Compound & Symmetry & System & Method & Remark & Result \\
\hline
Al₁₈Bi₉.₅W₇.₈O₆₄.₇ glass & - & - & ML-DFT (r2SCAN) & a learned potential made the glass & total dielectric constant (electronic + ionic) 12.8 \\
BiCsF₄ & #14 & (001)-oriented surface & ML-DFT (r2SCAN) & - & ionisation energy 6.63 eV \\
Hf₇SiN₈ & #225 & neutral silicon monovacancy (V_Si), silicon-rich environment & ML-DFT (r2SCAN) & - & formation energy -0.75 eV \\
SmCrO₅H & #14 & - & ML-DFT (r2SCAN) & - & formation energy -2.40 eV per atom \\
GaBeMgSe₃ & #8 & beryllium on the gallium site (Be_Ga) & ML-r2SCAN with HSE06 band edges & further charges may be stable & (-/0) defect level above the top of the valence band 0.57 eV \\
V2Rh5Ge & Cmmm & - & ML-DFT (r2SCAN) & - & predicted VBM–CBM gap 0.00 eV \\
U2Pa2Ti5Al24 & P42/mmc & - & ML-DFT (r2SCAN) & - & shear modulus μ 80 GPa \\
Pm-3m TmTl(100) on R-3m Sb2Te3(0001) & - & - & ML-r2SCAN+rVV10 with HSE06 band edges & this method failed a lab check; 4f levels left out & Schottky barrier height for electrons -0.13 eV \\
MnTi₂Zr₆N₉ & #5 & neutral nitrogen monovacancy (V_N), nitrogen-rich environment & ML-DFT (r2SCAN) & - & formation energy 2.54 eV \\
Cs₂PtC₂(112̄0) deposited on MgO(100) & - & - & ML-r2SCAN+rVV10 with HSE06 band edges & - & E_v(Cs₂PtC₂) - E_v(MgO) 2.79 eV \\
ScSi/diamond(100) interface & - & - & ML-DFT (r2SCAN) & - & interface energy per unit area 3.27 J m-2 \\
RhSi(111) on K₃As(0001), fit 2 & - & - & ML-r2SCAN+rVV10 with HSE06 band edges & this method failed a lab check & Schottky barrier height for electrons -0.15 eV \\
CoPt₃O & #221 & (221)-oriented surface & ML-RPBE & - & RPBE-calculated nitrogen adsorption energy ΔE_N* 0.31 eV \\
GaAlMg₃ & #11 & - & ML-DFT (r2SCAN) & - & plasma frequency 6.18 eV \\
MoNiGd & #62 & (210)-oriented surface & ML-RPBE & - & RPBE-calculated hydrogen adsorption energy ΔE_H* -0.77 eV \\
Rh₃Pt₂Bi₅Ba₁₅ & #221 & (110)-oriented surface & ML-DFT (r2SCAN) & - & electron work function 2.09 eV \\
LuCa₅Ge₃ & #44 & - & ML-DFT (r2SCAN) & - & shear modulus μ 27.1 GPa \\
BaSRh₂In₂ & #99 & - & ML-r2SCAN+rVV10 & - & predicted VBM–CBM gap 0.00 eV \\
GeSeS glass (atomic ratio Ge:Se:S = 19:39:42) & - & - & ML-r2SCAN+rVV10 & a learned potential made the glass & density ρ 3.26 g/cm3 \\
BaC2N4H2 & C2/c & - & ML-r2SCANh & without LO-TO splitting & highest Γ-point phonon frequency 3455 1/cm \\
Nb(110) on YB6(111) (calcium hexaboride structure) & - & - & ML-r2SCAN+rVV10 & this method failed a lab check & work of separation (WoS) 3.39 J m-2 \\
BaF₂(110) deposited on triclinic HfZrO₄(001) [baddeleyite (001)] & - & - & ML-r2SCAN+rVV10 with HSE06 band edges & - & E_v(BaF₂) - E_v(HfZrO₄) -2.35 eV \\
Li₃Rb₆Sb₅Se₁₇ & #148 & - & ML-r2SCAN+rVV10 & - & CBM effective mass 0.83 m₀ \\
ScTaW4N10 & P-42m & - & ML-DFT (r2SCAN) & - & shear modulus μ 93 GPa \\
Sr₃Ba₆Ge₄O & #2 & - & ML-DFT (r2SCAN) & without LO-TO splitting & highest Γ-point phonon frequency 273 1/cm \\
Mn₃Ga₂CuP₂Ru₂ & #123 & - & ML-DFT (r2SCAN) & - & plasma frequency 3.20 eV \\
SrIn₂P₂(0001) deposited on rhombohedral Al₂O₃(011̄2) & - & - & ML-r2SCAN+rVV10 with HSE06 band edges & - & E_v(SrIn₂P₂) - E_v(Al₂O₃) 4.17 eV \\
GeTeSeS glass (atomic ratio Ge:Te:Se:S = 38:21:22:19) & - & - & ML-r2SCAN+rVV10 & a learned potential made the glass & formation energy per atom -0.12 eV per atom \\
Sm₂Sr₃P₄ & #58 & - & ML-r2SCAN and r2SCAN+rVV10 & - & electronic contribution to the dielectric constant 8.3 \\
Ag2CdSnS2Se2 & Fmm2 & neutral Ag vacancy, Ag-rich & ML-r2SCAN+rVV10 & - & formation energy 0.54 eV \\
Al₀.₅Ga₀.₅As₀.₂₅Sb₀.₇₅/In₀.₀₆₂₅Al₀.₉₃₇₅As₀.₂₅Sb₀.₇₅ heterojunction (substrate: InP(110)) & - & - & ML-HSE06+SOC & this method failed a lab check & E_v(Al₀.₅Ga₀.₅As₀.₂₅Sb₀.₇₅) - E_v(In₀.₀₆₂₅Al₀.₉₃₇₅As₀.₂₅Sb₀.₇₅) 0.17 eV \\
RuCa₂P₄ & #14 & - & ML-DFT (r2SCAN) & - & formation energy -0.93 eV per atom \\